These calculated values have been blurred a little, so none is exact

Within approximate HSE06, the complex formed by substitutional zirconium on the hafnium site and a hydrogen interstitial defect in monoclinic hafnium(IV) oxide is found to have a binding energy Eb (neutral pair from neutral constituents, > 0 is attractive) of 0.32 eV.